Machine-learning estimates

We ran ML-r²SCAN on Mo2FeC (P63/mmc) and found that its reflectivity (550 nm) is 56 %.
When Na4CeThO6 (P21) is calculated with ML-r²SCAN, the energy of zero-point lattice vibrations is 47 meV atom⁻¹.
When fcc aluminum(100) with an orthorhombic silicon diselenide (010) overlayer is calculated with ML-r2SCAN+rVV10, the shortest film–substrate distance is 3.3 Å.
We ran ML-r²SCAN on cubic Y$_4$Tc$_7$P$_6$ (Im$\bar{3}$m) and found that its Im ε$_{inter}$ at ħω = 0.75 eV is 30.
We ran ML-r2SCAN+rVV10 on non-crystalline Se$_{38}$As$_{31}$Ge$_{20}$S$_{11}$ (remark: a learned potential made the glass) and found that its mean number of nearest neighbours is 3.
We ran ML-r2SCAN+rVV10 on Al4TeSe3 (P63mc) (at 300 K) and found that its lattice thermal conductivity is 17 W/(m·K).
We ran ML-r²SCAN on monoclinic RaCa$_9$CdSnO$_{13}$ (P2$_1$/m) and found that its bulk modulus (K) is 110 GPa.
We ran ML-r²SCAN on a neutral vacancy on the antimony sublattice (V$_{\mathrm{Sb}}$) in monoclinic Ti$_2$SbMo$_2$N$_3$ (Cm) and found that its total magnetic moment change ΔM upon vacancy formation is 0.00 μ_B.
We ran ML-r2SCAN+U on rhombohedral BaNi$_3$CoO$_8$ (R$\bar{3}$m) and found that its mean atomic volume is 13 Å³/atom.
When monoclinic La$_2$Mo$_2$Si$_2$C (C2/m) is calculated with ML-r²SCAN, the spontaneous magnetization is 0.02 T.
When cubic Mg$_2$CuAu (Fm$\bar{3}$m) is calculated with ML-r²SCAN, the rms band velocity at the Fermi level is 13 ×10⁵ m/s.
We ran ML-r²SCAN on V3CO (P-3m1) and found that its DOS at the Fermi level is 0.60 per eV per atom.
When Ba2Pd3AuAl4 (P-4m2) is calculated with ML-r²SCAN, the product of resistivity and electron mean free path along the most favourable axis is 12 ×10⁻¹⁶ Ω m².
We ran ML-r²SCAN on hexagonal Y$_2$Ni$_3$Ga$_6$ (P$\bar{6}$2m) and found that its atomization energy per atom with SOC is 4.0 eV per atom.
When Rb2Sc2US6 (C2/m) is calculated with ML-r2SCAN+rVV10 shifted to the HSE06 gap, the real refractive index (589 nm) is 2.2.
We ran ML-r2SCAN shifted to the HSE06 gap on KNO3 (Pmmn) and found that its long-wavelength limit of the optical refractive index n$_∞$ is 1.58.